Properties predicted by machine learning for known or invented materials (not calculations).

With ML-r2SCAN+rVV10, we obtain for Mn₇GeN₂ (P4/mmm) a heat of formation of -0.4 eV per atom.

Calculations on the (001) surface of Sr2NiSn6 (Cmce) with ML-r2SCAN meta-GGA yield a γ_surf of 0.7 J/m².